tetragonal CaPbSe2 (space group I4_1/amd, no. 141)
functional: ML-DFT-HSE06
estimated band gap: 1.7 eV